Machine-learning estimates, not calculations

crystal, theory, remark, result
orthorhombic Zr2Se (100) on cubic Nb3Pt (110), estimated r2SCAN+rVV10, -, work per unit area to separate the interface into two free surfaces 2.71 J m-2
Fm-3m Cu(110) on P3221 SiO2(01-11), estimated r2SCAN+rVV10, this method failed a lab check: work of separation, work per unit area to separate the interface into two free surfaces 1.46 J m-2
fcc Au (111) on 413 MAX phase AlTi4N3 (0001), estimated r2SCAN+rVV10, -, work per unit area to separate the interface into two free surfaces 4.74 J m-2
Pnma Pt2Ge3(100) on P-3m1 Zr5Te6(10-10), estimated r2SCAN+rVV10, -, work per unit area to separate the interface into two free surfaces 1.86 J m-2
orthorhombic Ta5B6 (010) on orthorhombic TiSi (001), estimated r2SCAN+rVV10, -, work per unit area to separate the interface into two free surfaces 3.87 J m-2
Pm-3n Mo3Si(100) on Fd-3m Gd2Ti2O7(110), estimated r2SCAN+rVV10, this method failed a lab check: work of separation, work per unit area to separate the interface into two free surfaces 1.52 J m-2
orthorhombic Rb2Se3 (010) on orthorhombic SrHfO3 (010), estimated r2SCAN+rVV10, -, work per unit area to separate the interface into two free surfaces 0.78 J m-2
delafossite PtCoO2 (01-12) on rhombohedral LiPb (01-12), estimated r2SCAN+rVV10, -, work per unit area to separate the interface into two free surfaces 1.99 J m-2
α-Pt2Si (101) on tetragonal Bi2O2Se (101), estimated r2SCAN+rVV10, this method failed a lab check: work of separation, work per unit area to separate the interface into two free surfaces 0.92 J m-2
Pb (111)/HfO2 (001) (baddeleyite type) stack, estimated r2SCAN+rVV10, this method failed a lab check: a work of adhesion's change between two substrates, reversible work per unit area to separate the interface into two free surfaces 0.53 J m-2
P-3m1 La2O3(01-11) on C2/m AlNbO4(001), estimated r2SCAN+rVV10, -, work per unit area to separate the interface into two free surfaces 1.21 J m-2
orthorhombic PtGe2 (110) on tetragonal Y2BiO2 (001), estimated r2SCAN+rVV10, -, work per unit area to separate the interface into two free surfaces 2.35 J m-2